Machine-learning estimates, not calculations

Compound & Theory & Remark & Result \\
\hline
In(110)/Mo3Te4(10-11) junction & ML-estimated r2SCAN+rVV10 & - & work of interfacial separation 0.93 J m⁻² \\
P42/mnm IrO2(100) on Pnma LaAsTe(001) & ML-estimated r2SCAN+rVV10 & this method failed a lab check: work of separation & work of interfacial separation 2.05 J m⁻² \\
ZrNi3(10-10)/AuZn(110) junction & ML-estimated r2SCAN+rVV10 & - & work of interfacial separation 3.36 J m⁻² \\
Ta3Al2C(100)/NiSi(001) junction & ML-estimated r2SCAN+rVV10 & - & work of interfacial separation 3.85 J m⁻² \\
DyH2(111)/NaI(100) junction & ML-estimated r2SCAN+rVV10 & this method failed a lab check: work of separation & work of interfacial separation 0.31 J m⁻² \\
Cu(111) on Y-ended YB2(0001) (aluminium diboride structure) & ML-estimated r2SCAN+rVV10 & this method has passed no lab check, and failed one on pairs that react & work of separation (WoS) 2.96 J m⁻² \\
ScPdSb(110)/Ga2Se3(010) junction & ML-estimated r2SCAN+rVV10 & - & work of interfacial separation 1.17 J m⁻² \\
I-42m Cu2CdGeSe4(001) on Fm-3m Mg2Ge(111) & ML-estimated r2SCAN+rVV10 & - & work of interfacial separation 0.93 J m⁻² \\
Ti2GaC(0001)/YB12(111) junction & ML-estimated r2SCAN+rVV10 & - & work of interfacial separation 8.46 J m⁻² \\
Mo3Si(110)/IrGe(001) junction & ML-estimated r2SCAN+rVV10 & - & work of interfacial separation 4.04 J m⁻² \\
BaZrN2(001)/RuTe2(100) junction & ML-estimated r2SCAN+rVV10 & - & work of interfacial separation 0.73 J m⁻² \\
ScRh3(111)/La10Si8O3(10-10) junction & ML-estimated r2SCAN+rVV10 & - & work of interfacial separation 3.28 J m⁻² \\